Predictions of a model fitted to DFT (not calculations):

ML-r²SCANh gives HfNbWO5N [Cc] a clamped-ion dielectric permittivity ε(∞) of 6.97.
ML-r²SCAN+rVV10 with HSE06 band edges predicts that RhTe (10-10) (P63/mmc) on LiO (10-10) (P63/mmc) (remark: this method failed a lab check) has an electron injection barrier of 3.27 eV.
ML-DFT-r2SCAN predicts that a Ca2N/H-terminated diamond (001) stack has an interfacial energy of 0.72 J m-2.
ML-r²SCAN+U predicts that NiGaCrO4 [Imma] has an electron effective mass m* of 1.16 m_0.
ML-DFT-r2SCAN gives Cu in dilute solid solution in fcc Ag a solution enthalpy referenced to the pure solute element of 0.42 eV.
ML-DFT-r2SCAN predicts that a (11-1)-oriented surface of Sc2InIrO8 [C2/m] has a work function of 6.49 eV.
ML-DFT-r2SCAN predicts that Y in dilute solid solution in fcc Nb has a solution enthalpy referenced to the pure solute element of 1.50 eV.
ML-r²SCAN with HSE06's shift gives amorphous Y71Si21C8 oxynitride with 44% N (remark: a learned potential made the glass; this method failed a lab check) an estimated optical gap E_opt from Tauc extrapolation of 3.67 eV.